Predictions of a model fitted to DFT for possibly hypothetical materials (not first-principles results).

According to ML-r2SCAN, Ti with Pb in solid solution (500 K) has a free energy change per solute atom on segregation from the bulk to grain boundaries of -0.4 eV.

At the ML-r2SCAN level, Cu with Mg in solid solution (650 K) shows a free energy change per solute atom on segregation from the bulk to grain boundaries of -0.5 eV.